Machine-learning estimates for possibly hypothetical materials (not calculations).

[ML-r2SCAN with HSE06 band edges] tetragonal BeMgSe2 (space group #122), substitutional N on the Se site (N_Se) (remark: further charges may be stable): ε(0/-) − E_v = 0.62 eV
[ML-DD-RSH-CAM] ScPSe3S (space group P-1), F on S's site (remark: further charges may be stable): ε(0/-) − E_v = 1.23 eV
[ML-HSE06] triclinic Nb2LaAcCa4N8 (space group #2), N vacancy (V_N) (remark: further charges may be stable): ε(0/-) − E_v = 2.91 eV
[ML-r2SCAN with HSE06 band edges] tetragonal In3AgAs2Se2 (space group #115), As antisite on the Se site (As_Se) (remark: further charges may be stable): ε(0/-) − E_v = 0.45 eV
[ML-r2SCAN with HSE06 band edges] tetragonal SnZnCu2Se4 (space group #82), substitutional Al on the Sn site (Al_Sn) (remark: further charges may be stable): ε(0/-) − E_v = 0.02 eV
[ML-r2SCAN with HSE06 band edges] cubic Ca3N2 (space group #206), substitutional Si on the N site (Si_N) (remark: further charges may be stable): ε(0/-) − E_v = 1.75 eV
[ML-r2SCAN with HSE06 band edges] rhombohedral TiMg4Ge3O12 (space group #148), Mg antisite on the Ti site (Mg_Ti) (remark: further charges may be stable): ε(0/-) − E_v = 1.22 eV
[ML-HSE06] monoclinic GaSr2SiP (space group #11), substitutional Li on the Sr site (Li_Sr) (remark: further charges may be stable): ε(0/-) − E_v = 0.00 eV
[ML-HSE06] tetragonal ZrSiO4 (space group #88), substitutional Al on the Si site (Al_Si) (remark: further charges may be stable): ε(0/-) − E_v = 0.65 eV
[ML-HSE06] triclinic ZrHf7O16 (space group #1), substitutional Al on the Zr site (Al_Zr) (remark: further charges may be stable): ε(0/-) − E_v = 0.92 eV
[ML-HSE06] tetragonal NaCsF2 (space group #140), Cs vacancy (V_Cs) (remark: further charges may be stable): ε(0/-) − E_v = 1.05 eV
[ML-DD-RSH-CAM] monoclinic SrSc6SiAg2Se4S9 (space group #12), substitutional N on the S site (N_S) (remark: further charges may be stable): ε(0/-) − E_v = 0.19 eV